Surrogate-model predictions

surrogate hybrid DFT (HSE06) run on HfO2 in Pca2_1, Li_Hf–Ta_Hf center finished: pair binding energy (Li_Hf^0 + Ta_Hf^+ → (Li_Hf-Ta_Hf)^+, > 0 is attractive) = 0.37 eV
ML-predicted hybrid DFT (HSE06) run on 4H-CSi, Ga_Si–Mn_i center finished: pair binding energy (neutral defects, > 0 is attractive) = 2.66 eV
ML-predicted hybrid DFT (HSE06) run on wurtzite GaN, Ta_Ga–Ti_Ga center finished: pair binding energy (neutral defects, > 0 is attractive) = 0.46 eV
surrogate hybrid DFT (HSE06) run on α-Al2O3 in R-3c, Ca_Al–In_Al center finished: pair binding energy (Ca_Al^- + In_Al^0 → (Ca_Al-In_Al)^-, > 0 is attractive) = 0.05 eV